YScO₃ (001) (Pnma)/SrMoO₄ (001) (I4₁/a) stack
functional: ML-r2SCAN+rVV10 with HSE06 band edges
ΔEv (film relative to the substrate): 1.61 eV

Sb₂Te₂Se (0001) (R-3m)/Dy₂O₂Te (101) (I4/mmm) stack, fit 2
functional: ML-r2SCAN+rVV10 with HSE06 band edges
remark: 4f levels left out
ΔEv (film relative to the substrate): -0.46 eV

RbTmO₂ (0001) (R-3m)/LiBr (100) (Fm-3m) stack
functional: ML-r2SCAN+rVV10 with HSE06 band edges
remark: 4f levels left out
ΔEv (film relative to the substrate): 4.64 eV

CuPN₂ (101) (I-42d)/SiC₂N₄ (100) (Pn-3m) stack, fit 2
functional: ML-r2SCAN+rVV10 with HSE06 band edges
ΔEv (film relative to the substrate): 0.89 eV

CsAgO (110) (I4/m)/BaMoO₄ (001) (I4₁/a) stack
functional: ML-r2SCAN+rVV10 with HSE06 band edges
ΔEv (film relative to the substrate): 2.60 eV

Pr₂O₂Te (102) (I4/mmm)/Ta₂O₅ (100) (C2/c) stack
functional: ML-r2SCAN+rVV10 with HSE06 band edges
remark: 4f levels left out
ΔEv (film relative to the substrate): 3.75 eV

Fm-3m Li2S(111) on I41/amd ZrSiO4(100)
functional: ML-r2SCAN+rVV10 with HSE06 band edges
ΔEv (film relative to the substrate): 2.82 eV

Pb₂ZrTiO₆ (110) (I4mm) [perovskite (100)]/SrTiO₃ (100) (Pm-3m) stack
functional: ML-r2SCAN+rVV10 with HSE06 band edges
ΔEv (film relative to the substrate): 0.71 eV

MgAl₂C₂ (0001) (P-3m1)/SrO (100) (Fm-3m) stack
functional: ML-r2SCAN+rVV10 with HSE06 band edges
ΔEv (film relative to the substrate): 3.16 eV

Ca₃SiO (001) (Pnma)/ZrO₂ (110) (Fm-3m) stack
functional: ML-r2SCAN+rVV10 with HSE06 band edges
ΔEv (film relative to the substrate): 4.55 eV

MgAl₂O₄ (100) (Fd-3m)/CuAlO₂ (11-20) (R-3m) stack, fit 2
functional: ML-r2SCAN+rVV10 with HSE06 band edges
ΔEv (film relative to the substrate): -3.03 eV

P3121 B2O3(01-11) on Pm-3m Ca3BiN(110), fit 2
functional: ML-r2SCAN+rVV10 with HSE06 band edges
ΔEv (film relative to the substrate): -6.65 eV

La₂Hf₂O₇ (110) (Fd-3m)/ScPtSb (100) (F-43m) stack
functional: ML-r2SCAN+rVV10 with HSE06 band edges
ΔEv (film relative to the substrate): -3.92 eV

CaCl₂ (010) (Pnnm)/Mg₂Ge (110) (Fm-3m) stack, fit 2
functional: ML-r2SCAN+rVV10 with HSE06 band edges
ΔEv (film relative to the substrate): -4.80 eV

La₄Ti₃O₁₂ (0001) (R-3)/CuGaSe₂ (101) (I-42d) stack
functional: ML-r2SCAN+rVV10 with HSE06 band edges
ΔEv (film relative to the substrate): -1.94 eV

K₂Se₃ (100) (Cmc2₁)/KHoS₂ (0001) (R-3m) stack, fit 2
functional: ML-r2SCAN+rVV10 with HSE06 band edges
remark: 4f levels left out
ΔEv (film relative to the substrate): -0.85 eV